InGaAs (43.75% In)/Zn0.4375Cd0.3125Mg0.25Se heterojunction on GaAs(001); ML-HSE06 + SOC (remark: this method failed a lab check); valence-band edge of In0.4375Ga0.5625As above that of Zn0.4375Cd0.3125Mg0.25Se 1.13 eV
Al0.0625Ga0.9375As/Al0.8125Ga0.1875As0.875Sb0.125 on GaAs(001); ML-HSE06 + SOC (remark: this method failed a lab check); valence-band edge of Al0.0625Ga0.9375As above that of Al0.8125Ga0.1875As0.875Sb0.125 0.16 eV
Si0.0625Ge0.90625Sn0.03125/Si0.1875Ge0.8125 on Si0.125Ge0.875(001); ML-HSE06 + SOC (remark: this method failed a lab check); valence-band edge of Si0.0625Ge0.90625Sn0.03125 above that of Si0.1875Ge0.8125 0.18 eV
GeSn (6.25% Sn)/GaAs heterojunction on Si(001); ML-HSE06 + SOC (remark: this method failed a lab check); valence-band edge of Ge0.9375Sn0.0625 above that of GaAs 0.74 eV